compound & functional & remark & energy of formation [eV atom⁻¹] \\
\hline
a-Ga9As3Se88 & ML-r2SCAN+rVV10 & a learned potential made the glass & -0.1 \\
amorphous Si63Al37 oxynitride with 41% N & ML-r2SCAN+rVV10 & a learned potential made the glass & -2.2 \\